Q: What does ML-HSE06 give for a (100) slab of MnGe2O6 (P4/mbm) (from the bulk band edges)?
A: The ionisation energy is 9.17 eV.